# Predictions of a model fitted to DFT for known or invented materials

When hexagonal CsCaI3 (caesium calcium iodide) (P6_3/mmc) is calculated with ML-r²SCAN+rVV10, the electron mass (in the ab plane) is 0.68 m_e.
We ran ML-r²SCAN on monoclinic N3Fe (C2/m) and found that its resistivity times mean free path along best axis is 44.5 ×10⁻¹⁶ Ω m².
When monoclinic CuPb2K3F9 (C2/m) is calculated with ML-r²SCAN shifted to the HSE06 gap, the predicted onset above band gap is 0.130 eV.
When a neutral O vacancy in Mn3SiO (Cmcm) (O-rich) is calculated with ML-r²SCAN, the change of net moment is 0.03 μB.
We ran ML-r²SCAN on tetragonal V2Zr5 (I4/mmm) and found that its interband ε2 (5 eV) is 8.5.
When tetragonal AlAu6Y (P4/mmm) is calculated with ML-r²SCAN, the absorption of a small sphere in water (700 to 1350 nm) is 3.48 μm²/μm³.
When tetragonal Ga4AgMn3In2 (P-4m2) is calculated with ML-r²SCAN, the interband ε2 (1 eV) is 44.9.
We ran ML-r²SCAN on monoclinic Zn8MgLa3Ba (P2/c) and found that its mean sound speed is 1.99 km/s.
When monoclinic InIrLa3 (C2/m) is calculated with ML-r²SCAN, the rms Fermi velocity is 2.83 ×10⁵ m/s.
We ran ML-r²SCAN on a neutral copper monovacancy in orthorhombic In9Cu2Y3 (Immm) (Cu-rich chemical potentials) and found that its change of net moment is 0.01 μB.
When Co5Al4Sn (P4/mmm) is calculated with ML-r²SCAN, the reflectance (550 nm) is 45.3 %.
When rhombohedral CuMnTiLa3O12 (R3c) is calculated with ML-r²SCAN, the Young's modulus is 166 GPa.